A fitted model's guesses (not calculations):

With ML-r2SCAN, we obtain for tetragonal Na5Tm4Ge4O16F in I-4 a hole Fröhlich parameter αh of 10. With ML-r2SCAN, we obtain for orthorhombic Sc2SeO2 in Immm a hole Fröhlich parameter αh of 1.6. With ML-r2SCAN, we obtain for trigonal SrCa(CO3)2 in P321 a hole Fröhlich parameter αh of 9. Calculations on orthorhombic Bi3NbO7 in Pnma with ML-r2SCAN yield a hole Fröhlich parameter αh of 4. With ML-r2SCAN, we obtain for AcZnPO in R-3m a hole Fröhlich parameter αh of 1.2. Calculations on orthorhombic Sr2ScAlS5 in Cmc2_1 with ML-r2SCAN+rVV10 and r2SCAN yield a hole Fröhlich parameter αh of 2.6. Calculations on monoclinic Ca2(PO4)I in P2_1/c with ML-r2SCAN yield a hole Fröhlich parameter αh of 7. Calculations on rhombohedral Na2Mg3Ag4Ge3S12 in R3 with ML-r2SCAN yield a hole Fröhlich parameter αh of 2.1. With ML-r2SCAN+rVV10 and r2SCAN, we obtain for monoclinic BaAs2O4 in C2 a hole Fröhlich parameter αh of 8. Calculations on monoclinic Ag2Sm2B2WO10 in P2_1/c with ML-r2SCAN yield a hole Fröhlich parameter αh of 7. With ML-r2SCAN, we obtain for tetragonal Ti2Ni2AlSb in I-42d a hole Fröhlich parameter αh of 0.3. Calculations on tetragonal K4CdSb2 in I-42m with ML-r2SCAN+rVV10 and r2SCAN yield a hole Fröhlich parameter αh of 2.9. With ML-r2SCAN, we obtain for orthorhombic Ag2ZnSiO4 in Pmn2_1 a hole Fröhlich parameter αh of 4. With ML-r2SCAN, we obtain for tetragonal BeCaTi2N4 in P4mm a hole Fröhlich parameter αh of 1.2. With ML-r2SCAN+rVV10 and r2SCAN, we obtain for tetragonal Ag2InAlTe4 in I-4 a hole Fröhlich parameter αh of 0.4. With ML-r2SCAN, we obtain for CaAcCdGe2P5 in I-4 a hole Fröhlich parameter αh of 0.6. With ML-r2SCAN+rVV10 and r2SCAN, we obtain for Tl2GeO3 in P-1 a hole Fröhlich parameter αh of 4. With ML-r2SCAN, we obtain for cubic MgSe (magnesium selenide) in Fm-3m a hole Fröhlich parameter αh of 2.1. With ML-r2SCAN, we obtain for monoclinic HgWO4 (mercury tungstate) in P2/c a hole Fröhlich parameter αh of 2.8. With ML-r2SCAN+U, we obtain for monoclinic HfTiSnO6 in P2_1/c a hole Fröhlich parameter αh of 4. With ML-r2SCAN, we obtain for triclinic Mg4Si3Bi4PdF36 in P-1 a hole Fröhlich parameter αh of 19. With ML-r2SCAN, we obtain for tetragonal Ba6YSc2Br2ClO9 in P4/nmm a hole Fröhlich parameter αh of 6. With ML-r2SCAN+rVV10 and r2SCAN, we obtain for tetragonal MgAl2Se4 in I-4 a hole Fröhlich parameter αh of 1.9. With ML-r2SCAN, we obtain for rhombohedral AgSr3SbO6 in R-3c a hole Fröhlich parameter αh of 6.